Values estimated by a neural network for known or invented materials.

At the ML-DFT-r2SCAN level, the (210) surface of MnCoSi2 (P21) shows a surface energy γ of 1.89 J/m2.

At the ML-DFT-r2SCAN level, a (111)-oriented surface of niobium tungsten silicide (Nb2WSi2) (P4/mbm) shows a surface energy γ of 2.28 J/m2.